Output of a DFT surrogate for known or invented materials (not simulated directly).

amorphous SiO2/HfO2 with a mixed-oxide dipole layer (75% Al, 25% Sc) | ML-r²SCAN (remark: a learned potential made the glass; this method failed a lab check; the HfO2 is largely crystalline) | threshold shift 0.070 V
HfNb2Mo in F-43m | ML-r²SCAN | estimated band gap 0.00 eV
CsRbGeO3 in Ibca | ML-r²SCAN | mean electron effective mass 0.42 electron masses
PbLaBiO6 in P312 | ML-r²SCAN+U and HSE06 | static dielectric constant 16.1
Y2TiO5 in Pnma, Er on Ti's site | ML-r²SCAN with HSE06 band edges (remark: further charges may be stable; 4f levels left out) | transition level above valence band (+1/0) 0.62 eV
SrLa4SeS2O6 in P-1, temperature: 300 | ML-r²SCAN | mean lattice thermal conductivity with one isotope of each element at 300 K by the Boltzmann equation in r2SCAN 2.80 W/(m K)
V3IrS8 in bilayer form | ML-r²SCAN+rVV10 (remark: this method failed a lab check) | work of separation 0.368 J/m²
ScSbO3 in P21/c | ML-r²SCAN+U | shear modulus 32.5 GPa
SrMg2In in Pmmn | ML-r²SCAN | estimated band gap 0.00 eV
a-(MgO)0.69(SiO2)0.26(TiO2)0.05 | ML-r²SCAN (remark: a learned potential made the glass) | formation energy -2.92 eV/atom
BiTaO4 in Pnna, interstitial H | an ML model of the study of a defect (r²SCAN, against HSE06's band edges) (remark: further charges may be stable) | defect's formation energy in mid-gap, under the growth that favours it 0.17 eV
Mn2Cr3Ga3OF21 in I-42d | ML-r²SCAN+U and HSE06 | electronic permittivity 2.34
Y4Ga4W2N4O25 in P-1 | ML-r²SCAN+rVV10 | estimated band gap 2.25 eV
ScHfOsIr (110) in F-43m | ML-r²SCAN | work function 4.35 eV
ScB12 on a β-Ga2O3(001) substrate | ML-r²SCAN with HSE06 band edges (remark: this method failed a lab check) | electron barrier 0.07 eV
β-Al0.5In0.25Ga1.25O3/β-Al1.25In0.5Ga0.25O3 on β-AlGaO3(010) | an ML model of a dielectric-dependent hybrid + spin-orbit coupling (remark: this method failed a lab check) | hole barrier from the first layer into the second 0.24 eV
VB2 on BAs(110) | ML-r²SCAN with HSE06 band edges (remark: this method failed a lab check) | electron barrier 1.36 eV
C26H24Cl6N2O2Pt in P-1 | ML-r²SCAN+rVV10 | mean electron effective mass 5.7 electron masses
ζ-Fe2N-type W2C(010)/tetragonal Bi2O2Te(112) junction | ML-r²SCAN+rVV10 (remark: this method failed a lab check) | work of separation 2.58 J/m²
CuAg4Ti5 in P4/mmm | ML-r²SCAN | shear modulus 47.6 GPa
K5AuO2S in P4/mmm | ML-r²SCAN | hole mass 4.6 m_e
amorphous Al52Ti26Hf22 oxide | ML-r²SCAN (remark: a learned potential made the glass) | static dielectric constant 15.2
GaN in P63mc, C replacing N | ML-r²SCAN with HSE06 band edges (remark: further charges may be stable) | transition level above valence band (+1/0) 0.29 eV
Zr2SnO6 in P21/c, interstitial O | ML-r²SCAN with HSE06 band edges (remark: further charges may be stable) | transition level above valence band (0/-1) 2.52 eV
a-(GeO2)0.76(PbO)0.24 | ML-r²SCAN+rVV10 (remark: a learned potential made the glass) | density 5.12 g/cm³
LiY(SeO4)2 in I-4 | ML-HSE06 | electronic permittivity 3.23
La2NiN3 in Immm | ML-r²SCAN | formation energy -1.07 eV per atom
Zn2TiRh4Sn in P4/mmm | ML-r²SCAN | estimated band gap 0.00 eV
a-Ga28Ge16Se21S35 (at.%) | ML-r²SCAN+D3 (remark: a learned potential made the glass) | formation energy -0.49 eV/atom
Zn(0001)/ZnWO4(010) (wolframite structure) | ML-r²SCAN+rVV10 with HSE06 band edges | electron barrier 0.51 eV
Zr6Pb2C5 in P-3m1 | ML-r²SCAN | resistivity at 300 K 22.8 μΩ cm
Y3SbAu3Sn2 in P-62m | ML-r²SCAN | estimated band gap 0.00 eV